Machine-learning estimates, not calculations

compound; theory; remark; work of separation [J/m²]
ZrSi2-type HfGe2 (010) on trigonal TiTe2 (0001); ML-r²SCAN+rVV10; -; 1.13
half-Heusler YNiSb (110) on cubic CaF2 (110); ML-r²SCAN+rVV10; -; 0.88
R-3m Ca2PI(0001) on P-3m1 Tm2O2S(0001); ML-r²SCAN+rVV10; -; 0.18
PuBr3-type DyCl3 (010) on antifluorite K2Te (110); ML-r²SCAN+rVV10; -; 0.32
P213 CoSi(111) on P-3m1 Ti2O(0001); ML-r²SCAN+rVV10; -; 5.48
cubic Co2MnGa (110) on tetragonal MoSi2 (001); ML-r²SCAN+rVV10; -; 3.79
palmierite-type Ba3P2O8 (0001) on tetragonal Bi2OS2 (001); ML-r²SCAN+rVV10; -; 0.34
P63/mmc PtSn(10-10) on Pnma NiSi(001); ML-r²SCAN+rVV10; -; 2.16
orthorhombic Co2Si (001) on tetragonal TiGa3 (001); ML-r²SCAN+rVV10; -; 3.75
cubic HfRu (110) on orthorhombic BaAg2 (011); ML-r²SCAN+rVV10; -; 1.97
cubic SrTl (111) on trigonal AlPO4 (0001); ML-r²SCAN+rVV10; this method failed a lab check: work of separation; 1.78
Fd-3m ZrMo2(111) on P4/mmm MnIr(101); ML-r²SCAN+rVV10; -; 4.88